# Estimates from a network trained on simulations for possibly hypothetical materials

[ML-r2SCAN] Mn3NiSi (P212121): predicted band gap = 0.0 eV
[ML-PBEsol] Ge4Zr5 (Pnma): resistivity at 300 K = 95 μΩ cm
[ML-r2SCAN] Rb2YAcO4 (P2/m): electronic permittivity by r2SCAN = 3.5
[ML-r2SCAN with HSE06 band edges] orthorhombic BaGeO3, N substitutional on O (N_O), in the growth environment that most promotes this defect (remark: further charges may be stable): formation energy with Fermi level in mid gap = 2.5 eV
[ML-r2SCAN+rVV10] Si22.7B12Al6.6O29.3N29.3 glass (remark: a learned potential made the glass): Young's modulus = 139 GPa
[ML-r2SCAN+rVV10] hexagonal CuAlO2 (10-10) deposited on trigonal SiTe2 (0001) (remark: this method failed a lab check): work of separation = 0.4 J/m²
[ML-r2SCAN+rVV10] Ba2MgRh2 (C2/c), (11-2) surface: surface energy = 0.7 J/m²
[ML-r2SCAN] Ag6GaLa12Mo3Sn2 (Cmmm): predicted band gap = 0.0 eV
[ML-r2SCAN+U] AlHg2Mo3O8 (R-3) (remark: without LO-TO splitting): highest zone-center phonon frequency = 731 cm⁻¹
[ML-r2SCAN with HSE06 band edges] Y2C/GaN (000-1) stack (remark: this method failed a lab check): electron barrier = 0.4 eV
[ML-r2SCAN] Cl5Gd2I (Amm2), (031) surface: surface energy = 0.1 J/m²
[ML-r2SCAN with HSE06 band edges] Mo3S4 on Si(001), with segregated Ti (remark: this method failed a lab check): electron barrier = 0.3 eV
[ML-HSE06 with spin–orbit coupling] junction between GaSb0.125As0.875 and In0.5Al0.5As0.75P0.25, strained to In0.5Al0.5As (001) (remark: this method failed a lab check): electron barrier from the first layer into the second = 0.4 eV
[ML-r2SCAN] InLaO6Te (P-31c), (10-12) surface, from the bulk band edges: ionization potential = 7.4 eV
[ML-r2SCAN+rVV10] R-3m Ba3As2O8(0001) on P63/mmc Zr3Al3C5(0001) (remark: this method failed a lab check): work of separation = 1.2 J/m²
[ML-HSE06 on a learned potential's paths] O12Sc5W2 (C2/m), Sc vacancy diffusion, ion charge: 3, path: the easiest: migration barrier = 2.4 eV
[ML-r2SCAN+rVV10] amorphous Ge24Sb33Se21S22 (remark: a learned potential made the glass): density = 4.8 g/cm³
[ML-r2SCAN+U and HSE06] Ni3O9Sc (Cc): electronic permittivity = 6.1
[ML-r2SCAN] Li3Sc2(PO4)3 (P21/c) (remark: without LO-TO splitting): highest zone-center phonon frequency = 1180 cm⁻¹
[ML-r2SCAN+rVV10] Cl6Cs2InTl (Fm-3m): mean electron effective mass = 0.4 electron masses
[ML-r2SCAN] IO17Pb3Rb3V4 (P212121): mean electron effective mass = 9 electron masses
[ML-r2SCAN+rVV10] C5H5CuBrN3O (C2/c): predicted band gap = 1.0 eV
[ML-r2SCAN] NaSn3OsF3 (R3m), (11-20) surface: surface energy = 0.5 J/m²
[ML-HSE06] amorphous Sb51Te49 (remark: a learned potential made the glass): predicted gap without tail states = 1.2 eV